{"compound": "glassy In2Mg4Se94", "method": "ML-r2SCAN+rVV10", "remark": "a learned potential made the glass", "formation energy [eV/atom]": 0.00}